Properties predicted by machine learning for real and hypothetical materials:

Calculations on Ca4GdO(BO3)3 (GdCOB) (#2) with ML-r²SCAN yield a highest polar LO phonon frequency of 1405 cm-1.
Calculations on ZnGa2Sn (P4/mmm) with ML-r²SCAN yield a worst-axis ρ0λ of 7.3 ×10⁻¹⁶ Ω m².
With ML-r²SCAN, we obtain for Zr2Co2Pt intermetallic (#127) a reflectivity for light of wavelength 633 nm of 56.5 %.
With ML-r²SCAN+rVV10, we obtain for a monoclinic Zn3Mo2O9(101)/tetragonal Mn2Au(103) junction a shortest distance across the interface of 1.98 angstrom.